Mo2CrP2S2 (Immm)
functional: ML-r2SCAN meta-GGA
elastic constant (C44): 88.6 GPa

BiPt6V (P4/mmm)
functional: ML-r2SCAN meta-GGA
rms Fermi velocity: 2.93 ×10⁵ m/s

Ga12YSc3 (P4/mmm)
functional: ML-r2SCAN meta-GGA
resistivity times mean free path along worst axis: 10.9 ×10⁻¹⁶ Ω m²

LiLuMn10Hg2Pt (Pmmm)
functional: ML-r2SCAN meta-GGA
interband ε2 (5 eV): 7.00